Predictions of a model fitted to DFT for possibly hypothetical materials (not simulated directly):

We ran ML-r²SCAN on a-Ti₀.₇₄Ta₀.₂₆O₂.₁₃ (remark: a learned potential made the glass) and found that its static relative permittivity ε_r is 27.5.

We ran ML-r²SCAN on CaSn₃ on a 6H-SiC(0001) substrate and found that its interface energy per unit area is 1.37 J m-2.